Rough figures, taken from calculations and perturbed at random

| compound | space group | system | method | remark | 3D migration energy barrier E$_{m}$ [eV] |
|---|---|---|---|---|---|
| corundum Al$_{2}$O$_{3}$ | R-3c, No. 167 | Pt interstitial migration, q=+2, unpaired electrons: 2 | approximate HSE06 | If the spin changes on the way, to 0 unpaired electrons, the barrier in r2SCAN could be as low as 1.50 eV; If the spin changes on the way, to 0 unpaired electrons, the barrier in HSE06 could be as low as 1.47 eV | 2.64 |